{"compound": "NaO₂Tl", "space_group": "R3̄m", "method": "ML-DFT (r2SCAN)", "shear modulus [GPa]": 43.8}
{"compound": "BiLuO₃", "space_group": "Pnma", "system": "Lu-site Zn", "method": "ML-hybrid DFT (HSE06)", "remark": "further charges may be stable", "transition level above valence band (0/-1) [eV]": 0.18}
{"compound": "La₀.₆₃Nb₀.₂₂Al₀.₁₅O₁.₇₂ glass", "method": "ML-r2SCAN+rVV10", "remark": "a learned potential made the glass", "formation energy [eV/atom]": -3.51}
{"compound": "LaAlO3/Ba0.5Sr0.5TiO3 on PbHfO3(001)", "method": "an ML model of a dielectric-dependent hybrid+SOC", "remark": "this method failed a lab check", "hole barrier from the first layer into the second [eV]": -0.21}